Output of a DFT surrogate for known or invented materials (not calculations).

SrY4Si4GeS16 (Amm2)
functional: ML-HSEsol
static dielectric constant: 12

triclinic C12H14As2O3 (P-1, #2)
functional: ML-hybrid DFT (HSE06)
predicted energy gap: 4.4 eV

rhombohedral elemental bismuth (R-3m, #166), single arsenic impurity atom
functional: ML-r2SCAN+rVV10
solution enthalpy referenced to the pure solute element: 0.3 eV

tetragonal RbIr2B2 (I4/mmm, #139)
functional: ML-hybrid DFT (HSE06)
predicted energy gap: 0.0 eV